A fitted model's guesses for real and hypothetical materials:

compound; space group; system; functional; remark; ionization potential [eV]
Ni(BF4)F (010) surface; C2/c, monoclinic; from the bulk band edges; ML-DFT-HSE06; -; 9.9
Nb3N5; Cmcm; (110) surface, from the bulk band edges; ML-DFT-r2SCAN; -; 5.8
CsK6GaC2O6; Pbca; (011) surface, from the bulk band edges; ML-DFT-HSE06; -; 2.8
Ge2TaO6 (011) surface; C2/c, monoclinic; from the bulk band edges; ML-DFT-HSE06; -; 7.3
LiAsO3 (11-20) surface; R3c, rhombohedral; from the bulk band edges; ML-DFT-r2SCAN; -; 8.9
NdCrO3; Pnma; (100) surface, from the bulk band edges; ML-r²SCAN+U; 4f levels left out; 5.5
NpB12H12; P1; (001) surface, from the bulk band edges; ML-DFT-HSE06; -; 5.0
Ba3Ge2Ga6O16 (011) surface; P-1, triclinic; from the bulk band edges; ML-DFT-HSE06; -; 7.6
Ti4As2O11; C2/c; (010) surface, from the bulk band edges; ML-DFT-HSE06; -; 7.7
SrRb2NiF6 (102) surface; Fmmm, orthorhombic; from the bulk band edges; ML-r²SCAN+U; -; 6.3
PbPaUS6 (0001) surface; P-31c, trigonal; from the bulk band edges; ML-DFT-HSE06; -; 5.6
CsSCN (001) surface; Pnma, orthorhombic; from the bulk band edges; ML-DFT-HSE06; -; 6.1